Predictions of a model fitted to DFT for real and hypothetical materials (not simulated directly):

When BiTh<sub>2</sub>NbSe<sub>8</sub> (I-42m) is calculated with ML-r2SCAN, the bulk modulus B is 58 GPa.